Machine-learning estimates, not calculations

At the ML-r2SCAN level, sulfur migration by the interstitial mechanism in GaSb [F-43m] (zinc-blende, charge -2) shows a migration enthalpy of 1.2 eV.